# Approximate values from a learned model (not calculations)

[ML-r2SCAN] Ta₃VMn₄ (#47): bulk modulus B = 243 GPa
[ML-r2SCAN] PrCoGa (#62): bulk modulus B = 70 GPa
[ML-r2SCAN] PrNd₃As₄O₁₆ (#44): bulk modulus B = 123 GPa
[ML-r²SCAN+U] Mg₃HfV₁₂O₃₂ (#12): bulk modulus B = 89 GPa
[ML-r2SCAN] GdSeF (#129): bulk modulus B = 96 GPa
[ML-r2SCAN] ScTiPt4Al2 (P4/mmm): bulk modulus B = 190 GPa
[ML-r2SCAN] Ti₆Zn₇Cu₈Pt₇ (#140): bulk modulus B = 170 GPa
[ML-r²SCAN+rVV10] Zr₁₂Cd₃In₆Se₄O₈ (#107): bulk modulus B = 91 GPa